Machine-learning estimates, not calculations

Formula; Theory; Remark; W_sep [J m⁻²]
Er(10-10) with a ZrSi(111) overlayer; ML-estimated r2SCAN+rVV10; -; 2.66
Cr3C(011) with a Sn(110) overlayer; ML-estimated r2SCAN+rVV10; -; 2.99
tetragonal GeO2(101) with a MgCN2(01-12) overlayer; ML-estimated r2SCAN+rVV10; -; 0.91
CuInSe2(101) with a CaHI(001) overlayer; ML-estimated r2SCAN+rVV10; -; 0.17
Pnma Co2Si(100) on P6/mmm LaGa2(0001); ML-estimated r2SCAN+rVV10; -; 3.32
ScGe2(010) with a Ni3N(0001) overlayer; ML-estimated r2SCAN+rVV10; -; 3.75
I4/mmm TiGa3(112) on P63/mmc Ti(10-11); ML-estimated r2SCAN+rVV10; -; 3.68
P42/mnm MgF2(100) on Fd-3m ZnGa2O4(100); ML-estimated r2SCAN+rVV10; -; 0.95
MgGeN2(010) with a Rh2O3(100) overlayer; ML-estimated r2SCAN+rVV10; -; 3.29
film of CoAl(110) on O-ended delafossite-type PdCoO2(0001); ML-estimated r2SCAN+rVV10; this method has passed no lab check, and failed one on pairs that react; 3.84
P4/mbm YB4(100) on I4/mcm TlInSe2(100); ML-estimated r2SCAN+rVV10; this method failed a lab check: work of separation; 1.31
ZnCN2(110) with a RbDyO2(10-14) overlayer; ML-estimated r2SCAN+rVV10; -; 0.79
K2S(110) with a Nb3Si(110) overlayer; ML-estimated r2SCAN+rVV10; this method failed a lab check: work of separation; 1.24
SnSb2Te4(0001) with a PdGe(011) overlayer; ML-estimated r2SCAN+rVV10; this method failed a lab check: work of separation; 0.59
PrMg2(111) with a CoSi(100) overlayer; ML-estimated r2SCAN+rVV10; -; 2.9
SrHfO3(001) with a SrMg(110) overlayer; ML-estimated r2SCAN+rVV10; this method failed a lab check: work of separation; 1.55